Approximate values: calculated results with some random noise added.

What does approximate r²SCAN give for the double acceptor level (2-/-) above E_v of the Na_Mg–Na_Mg complex in rock-salt MgO? about 0.09 eV.
The approximate HSE06 result for the interfacial segregation energy relative to bulk Al₀.₂₅Ga₀.₇₅N of In substituting for Al or Ga at the Al₀.₂₅Ga₀.₇₅N/GaN(0001) interface (2.85×10¹⁴ per cm²) is about -0.07 eV.
For a Ba₂NF(0001)/hexagonal MoTe₂(0001) heterostructure, we find the approximate r2SCAN+rVV10 with HSE06 band edges conduction-band offset (Ba₂NF minus MoTe₂) to be 0.9 eV.
Next is La on Hf's site next to N on O's site in monoclinic HfO2 (P21/c), where approximate r²SCAN puts the lowest total energy found for defects 3.84 Å apart minus that of the nearest pair in the -2 charge state at about -0.3 eV.
For vacancy-assisted diffusion of substitutional C on Ge sites in diamond-cubic Ge (neutral) (remark: The final single points moved r2SCAN's barrier by -0.16 eV, so it depends on the k-points, or on which electronic state a run finds; At the lowest form or the saddle a carrier is only weakly bound, and spreads over much of the supercell), approximate r²SCAN gives the barrier to long-range migration in three dimensions as 2.14 eV.
Note that the approximate HSE06 binding energy (neutral defects, isolated defects minus complex) for Ga on Si's site next to Sn on Si's site in alpha-quartz SiO2 (P3221) is about 0.04 eV.
The predicted binding energy (neutral defects, isolated defects minus complex) for the Zn_Sn–Ga_Sn complex in cassiterite (SnO₂) (remark: the host may rearrange around Ga_Sn–Zn_Sn(0)), using approximate HSE06, is 1.33 eV.
Approximate HSE06 binding energy (neutral defects, isolated defects minus complex) for S on N's site next to Si on Ga's site in wurtzite GaN (P63mc): about -0.6 eV.
What does approximate r2SCAN with HSE06 band edges give for the hole Schottky barrier of Ti₅Sn₃ on AlAs(001) (remark: this method failed its lab check)? about 1.4 eV.
In this work, the acceptor level (-/0) below E_c for a vacancy of S next to a vacancy of S in 2H-WS2 (P63/mmc) at the approximate HSE06 level is 0.30 eV.
The approximate HSE06 partitioning energy (bulk In₀.₅Ga₀.₅As minus bulk InP) for C in place of As or P at the interface of In0.5Ga0.5As on InP(001) (1.43×10¹⁴ per cm²) is about -0.43 eV.
In approximate r2SCAN+rVV10, the work of separation W_sep associated with NbAu₂(10-11)/In₂O₃(110) (remark: this method failed a lab check: work of separation) is 2.22 J m⁻².
The approximate r2SCAN+rVV10 prediction for the work of separation W_sep of Sb(0001) on top of TiSi(001) (FeB type) is 0.56 J m⁻².
Q: What is the approximate HSE06 E(interstitial at interface) − E(main interface site) for interstitial Li at the Si/Si₀.₇₅Ge₀.₂₅(001) interface (1.66×10¹⁴ per cm²) (remark: the alloy is an ordered stand-in)? A: 0.02 eV.
The table lists the approximate r²SCAN migration barrier in the (0 0 1) plane for Hf migration by the vacancy mechanism in Al2O3 (R-3c, corundum, on Al's site, paired with a vacancy of Al, charge -2) as 2.36 eV.
With approximate r²SCAN, the partitioning energy (bulk In₀.₅Ga₀.₅P minus bulk GaAs) for the In₀.₅Ga₀.₅P/GaAs(001) heterojunction with an interfacial H interstitial (1.56×10¹⁴ per cm²) is about -0.27 eV.
System: the Y_Zr–F_O complex in HfZrO₄ (#7, an ordered alloy) (remark: the host may rearrange around Y_Zr(+1)); functional: approximate HSE06; binding energy (Fermi level at the host's own trapped hole's level, isolated defects minus complex): about 0.6 eV.
